Estimates, from a fitted model

# ML-estimated bulk modulus K [GPa]
Ta6I11: 20
magnesium dichromate: 26
Fe4Sb2O9: 160
CaFe4Bi12: 61
Zr5Ir0.02Os0.48Ge3: 130
Ta1.6Mn1.4: 200
tantalum dihydride: 180
Nb0.86Mo0.14: 180
TlSi5 (No. 26): 80
SCrO4: 61
O7V2Gd2: 190
AgIn(SiO3)2: 120
TlAs: 49
strontium phosphide: 42
Zr0.5Hf0.5C0.94: 230
Sr3Ga2N4: 100
PdCoSe2: 100
Mg5Br2: 32
Y4N2Te2O: 77
Cr6Si: 170
Au0.27Pd0.73Te2: 62
Ir5C4: 300
ScBiTeS2: 43
NdMnAsO0.99F0.01 (No. 129): 74